| formula | space group | system | theory | formation enthalpy [eV] |
|---|---|---|---|---|
| Ba2STe | R-3m | neutral S vacancy, S-rich limit | ML-r2SCAN+rVV10 | 5.18 |
| FrSn2Pt4AuS13 | P-1 | neutral S vacancy, S-rich | ML-r2SCAN+rVV10 | 1.44 |
| CaN3ScZr | P3_112 | neutral N vacancy, N-rich limit | ML-r²SCAN | 3.15 |
| O2Ra | I4/mmm | neutral Ra vacancy, Ra-rich limit | ML-r²SCAN | 6.99 |
| orthorhombic indium molybdate | - | neutral O vacancy, O-rich limit | ML-r²SCAN | 4.70 |
| lithium gallium nitride (Li3GaN2) | Cmc2_1 | neutral Li vacancy, Li-rich limit | ML-r²SCAN | 2.58 |
| Cu13O36Ta3V9 | P1 | neutral O vacancy, O-rich limit | ML-r²SCAN | 3.46 |
| Ba12Na2O21Pd3Zn2 | P-42m | neutral Ba vacancy, Ba-rich limit | ML-r²SCAN | 7.03 |